Estimates for ideal, clean interfaces

| Crystal | Functional | Work of separation [J/m²] |
|---|---|---|
| cubic CdS(100)/cubic NbRuSb(100) interface | ML-predicted r2SCAN+rVV10 | 1.79 |
| I4/mcm Zr2Ni(101) on P6/mmm NbB2(10-11) | ML-predicted r2SCAN+rVV10 | 3.95 |
| rhombohedral Bi(0001)/orthorhombic NbB(111) interface | ML-predicted r2SCAN+rVV10 | 1.55 |
| cubic V(100)/tetragonal Gd₂BiO₂(103) interface | ML-predicted r2SCAN+rVV10 | 2.5 |